| Formula | Space group | Functional | r2SCAN band gap with spin-orbit coupling [eV] |
|---|---|---|---|
| ZrH$_{13}$C$_{15}$IN$_4$ | P$\bar{1}$, triclinic | ML-r2SCAN + SOC | 1.8 |
| C6H10Cl4S2Pd | P21/c | ML-r2SCAN + SOC | 1.7 |
| CsPHSe$_3$ | C2/m, monoclinic | ML-r2SCAN + SOC | 1.5 |
| GaAl$_2$(PO$_4$)$_3$ | C2, monoclinic | ML-r2SCAN + SOC | 5.9 |
| Li2CdSiTe2S2 | C2 | ML-r2SCAN + SOC | 2.2 |
| Rb$_2$SnH$_2$F$_4$ | I4/mmm, tetragonal | ML-r2SCAN + SOC | 4.6 |
| ordered Rb$_2$AgSb$_{0.5}$P$_{0.5}$ | Amm2, orthorhombic | ML-r2SCAN + SOC | 1.4 |
| K$_2$SnTe$_3$O$_{12}$ | P$\bar{3}$, trigonal | ML-r2SCAN + SOC | 2.6 |
| Ca$_8$YIn$_3$Bi$_4$O$_{20}$ | Cmc2$_1$, orthorhombic | ML-r2SCAN + SOC | 2.2 |
| GdICl$_2$ | C2/m, monoclinic | ML-r2SCAN + SOC | 2.9 |
| YGaNpSe6 | P-31c | ML-r2SCAN + SOC | 0.6 |
| KReCl$_4$ | Cmcm, orthorhombic | ML-r2SCAN + SOC | 0.9 |